Estimated by a model fitted to DFT

| Compound | Method | Remark | Result |
|---|---|---|---|
| Ni(111) on V-ended V3Si(111) (A15 structure) | ML-estimated r2SCAN+rVV10 | this method has passed no lab check, and failed one on pairs that react | ideal work of separation (W_sep) 4.5 J/m2 |
| NbIr(101) (P4/mmm) on NbIr₃(111) (Pm3̄m) | ML-estimated r2SCAN+rVV10 | - | separation work 5.9 J/m2 |
| Ag(001) on MgWO4(010) (wolframite structure) | ML-estimated r2SCAN+rVV10 | this method failed a lab check: a work of adhesion's change between two substrates | ideal work of separation (W_sep) 0.6 J/m2 |
| MgCu₂(100) (Fd3̄m) on NiMnSb(111) (F4̄3m) | ML-estimated r2SCAN+rVV10 | - | separation work 2.8 J/m2 |
| Fm-3m SrS(100) on C2/m Al2O3(100) | ML-estimated r2SCAN+rVV10 | - | separation work 0.5 J/m2 |
| Ni(111) on top of TiB(101) | ML-estimated r2SCAN+rVV10 | this method has passed no lab check, and failed one on pairs that react | ideal work of separation (W_sep) 4 J/m2 |
| HfH₂(101) (I4/mmm) on WSe₂(0001) (P6₃/mmc) | ML-estimated r2SCAN+rVV10 | this method failed a lab check: work of separation | separation work 1.1 J/m2 |
| Nb₃S₄(101̄0) (P6₃/m) on TaSi₂(101̄0) (P6₄22) | ML-estimated r2SCAN+rVV10 | - | separation work 2.6 J/m2 |